These calculated values have been blurred a little, so none is exact.

As for BN/Bi2Te3 bilayer (remark: this method failed a lab check: barrier for holes), the hole barrier from the lower sheet into the upper with approximate r2SCAN+rVV10 with HSE06 band edges comes out at about 0.63 eV.
For the hole barrier from the lower sheet into the upper of InSe/MoS2 bilayer (remark: this method failed a lab check: barrier for holes), approximate r2SCAN+rVV10 with HSE06 band edges yields about 0.17 eV.
The entry for MoSTe/WS2 bilayer (remark: this method failed a lab check: barrier for holes) records the approximate r2SCAN+rVV10 with HSE06 band edges hole barrier from the lower sheet into the upper as about -0.90 eV.
The approximate r2SCAN+rVV10 with HSE06 band edges data give the hole barrier from the lower sheet into the upper for PbO/PbI2 bilayer (remark: this method failed a lab check: barrier for holes) as -1.5 eV.
Approximate r2SCAN+rVV10 with HSE06 band edges hole barrier from the lower sheet into the upper for In2Se3-oct/ZrSe3 bilayer (remark: unreliable, as it has next to no gap; this method failed a lab check: barrier for holes): 1.38 eV.
